All values below are estimates from a machine-learned model of what the named method would give, not calculations or measurements. Some random noise has been added.

The ML-estimated HSE06 functional places the interstitial-to-cluster binding energy for the vacancy-centred N4V cluster in Si with a single W interstitial attached (remark: all defects neutral) at 0.2 eV.
The predicted pair binding energy (energy of the isolated neutral defects minus that of the neutral pair) for an interstitial Co atom directly beside the F-on-S substitution in bulk 2H-MoS2, using ML-estimated HSE06, is 0.7 eV.
With the ML-estimated r2SCAN+rVV10 functional, the relaxed separation energy per unit area for B-ended NbB2(0001) (aluminium diboride structure) coated with Be(0001), with 5.2 B atoms per square nanometre at the boundary (remark: this method has passed no lab check, and failed one on pairs that react) works out to 1.94 J/m².
ML-estimated HSE06 pairing energy (isolated neutral defects minus neutral pair, positive if bound) for Bi substituting for W and Ni occupying one W site side by side in monolayer WS2: 1.5 eV.
Estimated interfacial work of separation (both surfaces relaxed, impurity retained by the one that binds it more strongly) for Pb(001) on lithium niobate-type LiNbO3(11-20) with H impurities at 4.9e14 cm⁻² where the two meet (remark: this method failed a lab check: a work of adhesion's change between two substrates) (ML-estimated r2SCAN+rVV10): 0.4 J/m2.
At the ML-estimated HSE06 level, the pair binding strength (energy by which the neutral pair lies below its separate neutral constituents) for the nearest-neighbour configuration of F at a site normally held by Mo and one Sb atom in place of a host Mo atom in monolayer MoTe2 is 1.87 eV.
